# Output of a DFT surrogate for known or invented materials (not calculations)

Formula & Symmetry & Case & Method & γ_surf [J/m2] \\
\hline
ZrRuCo & P-6 & (10-10) surface & ML-DFT-r2SCAN & 2.32 \\
AcBeSbSe(102) & Pmmn & - & ML-r2SCAN+rVV10 & 0.68 \\
TbNb2N4(112) & Cmcm & - & ML-DFT-r2SCAN & 1.54 \\
KAgTcBr6(010) & Cc & - & ML-DFT-r2SCAN & 0.12 \\
Al4CON2(103) & I-42m & - & ML-DFT-r2SCAN & 2.61 \\
Cu3Mg16O19(1-23) & R-3 & - & ML-r2SCAN+U & 1.12 \\
Ti5P4(110) & I4/m & - & ML-DFT-r2SCAN & 1.03 \\
Hf3ZrSi4(10-1) & Pm & - & ML-DFT-r2SCAN & 1.81 \\